Estimated by a model fitted to DFT

compound	system	method	remark	result
cubic In2O3	Ca_In-F_i complex	ML-estimated HSE06	shallow levels aren't counted	transition level above valence band (-1/-2) 1.56 eV
polar orthorhombic HfO2	P on Hf's site next to Ta on Hf's site	estimated HSE06	-	binding energy for all-neutral constituents 1.22 eV